| compound | space group | theory | shear modulus [GPa] |
|---|---|---|---|
| As2Ge2Se6 | P2_1/c | ML-r2SCAN+D4 | 10 |